Calculated results with some random noise added

Q: What does approximate HSE06 give for a F_{i}-Bi_{Si} pair in c-Si?
A: The E_b for Fermi level at the conduction band minimum (positive = bound) is 0.96 eV.